Crystal	Symmetry	System	Functional	Remark	Result
Y2OsB2 (201) surface	P4/mbm	-	ML-RPBE	-	Ead of H using RPBE -1.0 eV
Na2Zn2C12O12·2H2O	P21/c	(012) surface, from the bulk band edges	ML-DFT-r2SCAN	-	valence band maximum below the vacuum level 6.7 eV
Zn4Ga2Al	R-3m	-	ML-DFT-r2SCAN	-	modulus of rigidity (G) 17 GPa
Sn2TiO6	P42/mnm	-	ML-DFT-r2SCAN	-	modulus of rigidity (G) 106 GPa
GeWS3 (11-20) surface	P63/mcm	from the bulk band edges	ML-r2SCAN+rVV10	-	valence band maximum below the vacuum level 5.0 eV
UCrSi2 (110) surface	Cmcm	-	ML-DFT-r2SCAN	-	vacuum work function 3.6 eV
iridium monoboride	Cmcm	-	ML-DFT-r2SCAN	without LO-TO splitting	highest Γ-point phonon frequency 715 cm-1
Ho16CuSb7O48	P1	-	ML-DFT-HSE06	4f levels left out	estimated electronic band gap 2.0 eV
(SiO2)0.726(Ga2O3)0.146(B2O3)0.127 glass	-	-	ML-DFT-r2SCAN	a learned potential made the glass	low-frequency dielectric constant 4.8
Mg2Ge(110)/Ca3SiO(100) interface	-	-	ML-r2SCAN+rVV10 with HSE06 band edges	-	hole barrier from Mg2Ge into Ca3SiO -0.4 eV
K5Li10Tc3O15	P21/c	-	ML-DFT-r2SCAN	-	electron band mass 17 mₑ
Mo8As5	Pm	-	ML-DFT-r2SCAN	-	bulk resistivity at room temperature 108 μΩ-cm
C8H18N2NiS2	Pc	vacancy on the Ni sublattice, growth conditions most conducive to defect formation	ML-r2SCAN with HSE06 band edges	further charges may be stable	E_form (EF at midgap) 1.2 eV
AuZn(100) on Cu2HgSiS4(010)	-	-	ML-r2SCAN+rVV10 with HSE06 band edges	this method failed a lab check	Schottky barrier Φn 0.5 eV
ordered Ga0.25Al0.75P	P-43m	Al_i migration, ion charge: 3, path: the easiest	ML-HSE06 on a learned potential's paths	-	Em 1.5 eV
zinc orthosilicate-II	-	Co on the Zn site, growth conditions most conducive to defect formation	ML-r2SCAN with HSE06 band edges	further charges may be stable	E_form (EF at midgap) 0.2 eV